Crystal, Symmetry, System, Theory, Remark, Formation energy E_f of the defect with charge 0 for a Fermi level at the top of the valence band [eV]
tetragonal lithium gallium sulfide (LiGaS2), "I-42d, no. 122", "Va_Li, optimal growth conditions for forming the defect", ML-r2SCAN with HSE06 band edges, further charges may be stable, 1.4